Surrogate-model predictions

compound, theory, remark, result
rhombohedral CaCN2(11-20)/rhombohedral Bi2Te2S(0001), ML-predicted r2SCAN+rVV10, -, separation work 0.3 J m-2
tetragonal Ti2N(210)/body-centered cubic Mo(100), ML-predicted r2SCAN+rVV10, -, separation work 4.6 J m-2
Re-terminated rhenium diboride-structured ReB2(0001)–Hf(0001) interface, ML-predicted r2SCAN+rVV10, "this method has passed no lab check, and failed one on pairs that react", ideal work of separation (W_sep) 5.1 J m-2
Im-3m Mo(110) on P3121 BeF2(10-11), ML-predicted r2SCAN+rVV10, this method failed a lab check: work of separation, separation work 0.8 J m-2
monoclinic AlWO4(20-1)/tetragonal AgAlSe2(101), ML-predicted r2SCAN+rVV10, -, separation work 1 J m-2
orthorhombic TiGe2(001)/rhombohedral Ba3As2O8(0001), ML-predicted r2SCAN+rVV10, this method failed a lab check: work of separation, separation work 0.5 J m-2
P63/mcm Hf5Ge3(10-10) on F-43m GaAs(110), ML-predicted r2SCAN+rVV10, this method failed a lab check: work of separation, separation work 2.4 J m-2
rhombohedral LiCoO2(10-14)/cubic HfPdSn(100), ML-predicted r2SCAN+rVV10, -, separation work 1.5 J m-2
P21/m HfTe3(001) on P-4m2 AlInP2(112) [zincblende (110)], ML-predicted r2SCAN+rVV10, this method failed a lab check: work of separation, separation work 0.5 J m-2
orthorhombic YGe(001)/cubic CoAl(110), ML-predicted r2SCAN+rVV10, -, separation work 2.6 J m-2
rhombohedral Sb(0001)/tetragonal Cu2CdSiTe4(110), ML-predicted r2SCAN+rVV10, this method failed a lab check: work of separation, separation work 0.4 J m-2
orthorhombic BaCO3(101)/pyrochlore La2Sn2O7(100), ML-predicted r2SCAN+rVV10, -, separation work 1.2 J m-2
P4/mcc NbTe4(100) on P63/mmc Co(0001), ML-predicted r2SCAN+rVV10, -, separation work 1.4 J m-2
monoclinic ZrSe3(001)/monoclinic SrNb2O6(010), ML-predicted r2SCAN+rVV10, -, separation work 0.3 J m-2
orthorhombic TcP3(100)/monoclinic Sr2B2O5(100), ML-predicted r2SCAN+rVV10, -, separation work 0.6 J m-2
tetragonal NbPd3(101)/hexagonal LaCu2(10-10), ML-predicted r2SCAN+rVV10, -, separation work 4.3 J m-2
L12 VRh3(110)/B3 AlSb(110), ML-predicted r2SCAN+rVV10, this method failed a lab check: work of separation, separation work 2.9 J m-2
P6/mmm FeSn(0001) on C2/m CuNbO3(021), ML-predicted r2SCAN+rVV10, this method failed a lab check: work of separation, separation work 1.4 J m-2
γ-LiAlO2-structured LiAlO2(100)–Ag(001) interface, ML-predicted r2SCAN+rVV10, this method failed a lab check: a work of adhesion's change between two substrates, ideal work of separation (W_sep) 0.5 J m-2
P6/mmm SrPd5(0001) on F-43m InSb(100), ML-predicted r2SCAN+rVV10, this method failed a lab check: work of separation, separation work 2.7 J m-2
Pm-3m PaIr3(111) on Fm-3m Rb2S(111), ML-predicted r2SCAN+rVV10, this method failed a lab check: work of separation, separation work 1.4 J m-2
orthorhombic InOF(011)/cubic GeTe(111), ML-predicted r2SCAN+rVV10, -, separation work 0.6 J m-2
orthorhombic Cu2SnTe3(010)/pyrite-type PtAs2(100), ML-predicted r2SCAN+rVV10, this method failed a lab check: work of separation, separation work 0.9 J m-2
cubic SnTe(110)/orthorhombic ThS2(100), ML-predicted r2SCAN+rVV10, -, separation work 0.4 J m-2